crystal & theory & remark & hole barrier [eV] \\
\hline
Si(110) with a Mg$_2$Au overlayer & ML-r2SCAN with HSE06 band edges & this method failed a lab check & 0.5 \\
Ir2P on AlAs(001) & ML-r2SCAN with HSE06 band edges & this method failed a lab check & 1.1 \\
TiH2 on Ge(001) & ML-r2SCAN with HSE06 band edges & this method failed a lab check & 0.2 \\
VRh3 on 4H-SiC(000-1) & ML-r2SCAN with HSE06 band edges & this method failed a lab check & 1.9 \\
BeTe(001) with a TaSn$_2$ overlayer & ML-r2SCAN with HSE06 band edges & this method failed a lab check & 0.5 \\
In$_2$AsP(110) with an YIn$_3$ overlayer & ML-r2SCAN with HSE06 band edges & this method failed a lab check & 1.0 \\
GaSb(110) with an IrGa overlayer & ML-r2SCAN with HSE06 band edges & this method failed a lab check & 0.2 \\
GaN(10$\bar{1}$0) with an Y$_5$Si$_3$ overlayer & ML-r2SCAN with HSE06 band edges & this method failed a lab check & 2.3 \\
Si(110) with a Ta$_2$Ni overlayer & ML-r2SCAN with HSE06 band edges & this method failed a lab check & 0.6 \\
ScRu on ZnO(000-1) & ML-r2SCAN with HSE06 band edges & this method failed a lab check & 2.5 \\
ZnS(001) with a Pt$_3$Si overlayer & ML-r2SCAN with HSE06 band edges & this method failed a lab check & 1.7 \\
diamond(111) with a Ti$_5$Si$_3$ overlayer & ML-r2SCAN with HSE06 band edges & this method failed a lab check & 1.3 \\
Ge(001) with a NiBi$_2$ overlayer & ML-r2SCAN with HSE06 band edges & this method failed a lab check & 0.0 \\
RhSn2 on Ge(111) & ML-r2SCAN with HSE06 band edges & this method failed a lab check & 0.0 \\
InAlP$_2$(001) with a V$_2$C overlayer & ML-r2SCAN with HSE06 band edges & this method failed a lab check & 1.2 \\
SiGe(110) with a PdCu overlayer & ML-r2SCAN with HSE06 band edges & this method failed a lab check & 0.3 \\
N-terminated diamond(001) with a MoN overlayer & ML-r2SCAN with HSE06 band edges & this method failed a lab check & 1.8 \\
Y2In on β-Ga2O3(100) & ML-r2SCAN with HSE06 band edges & this method failed a lab check & 4.2 \\
β-Ga$_2$O$_3$(001) with a Re overlayer & ML-r2SCAN with HSE06 band edges & this method failed a lab check & 3.7 \\
AlN(000$\bar{1}$) with a Ta$_5$Si$_3$ overlayer & ML-r2SCAN with HSE06 band edges & this method failed a lab check & 3.3 \\
interface between ErH2 and GaN(000-1) & ML-r2SCAN with HSE06 band edges & this method failed a lab check; 4f levels left out & 2.7 \\
ZrSi2 on ZnO(000-1) & ML-r2SCAN with HSE06 band edges & this method failed a lab check & 2.4 \\
Si(111) with an YRh$_5$ overlayer, with Zn segregated at the interface & ML-r2SCAN with HSE06 band edges & this method failed a lab check & 0.5 \\
6H-SiC(0001) with a Pt$_2$Si overlayer & ML-r2SCAN with HSE06 band edges & this method failed a lab check & 1.4 \\
Si(110) with a ScNi$_5$ overlayer & ML-r2SCAN with HSE06 band edges & this method failed a lab check & 0.6 \\
ZnSe(001) with a TiNiGa overlayer & ML-r2SCAN with HSE06 band edges & this method failed a lab check & 1.3 \\
InGaP$_2$(001) with a Pd$_3$B overlayer & ML-r2SCAN with HSE06 band edges & this method failed a lab check & 0.8 \\
Ge(110) with a FeGe overlayer & ML-r2SCAN with HSE06 band edges & this method failed a lab check & 0.1 \\
InAlP$_2$(001) with an YGa overlayer & ML-r2SCAN with HSE06 band edges & this method failed a lab check & 1.5 \\
CdSe(0001) with a CoSn$_2$ overlayer & ML-r2SCAN with HSE06 band edges & this method failed a lab check & 1.5 \\
CdZnTe$_2$(110) with a Pd$_3$Pb overlayer & ML-r2SCAN with HSE06 band edges & this method failed a lab check & 0.8 \\
Cu3Se2 on Cd2SeTe(001) & ML-r2SCAN with HSE06 band edges & this method failed a lab check & 0.8 \\